Estimated by a model fitted to DFT

delafossite PtCoO₂(0001) covered by Mn5Si3-type Ti₅Si₃(10-10) was studied in surrogate r2SCAN+rVV10, where its interfacial work of separation equals 7 J/m².